Machine-learning estimates, not calculations

At the ML-estimated r2SCAN+rVV10 level, I41/a CaWO4(101) on Imma MgB7(001) shows a work per unit area to separate the interface into two free surfaces of 1.13 J/m².

At the ML-estimated r2SCAN+rVV10 level, a Pd(001)/CaCO3(10−14) (calcite type) stack (remark: this method failed a lab check: a work of adhesion's change between two substrates) shows a reversible work per unit area to separate the interface into two free surfaces of 0.77 J/m².